Estimated by a model fitted to DFT

[ML-predicted r²SCAN+rVV10] KSmS₂(101̄4) covered by Ta₂B(211) (remark: this method failed a lab check: work of separation): work of separation W_sep = 1.6 J/m^2
[ML-predicted r²SCAN+rVV10] KH(100) covered by Pr₂O₂Te(101): work of separation W_sep = 0.6 J/m^2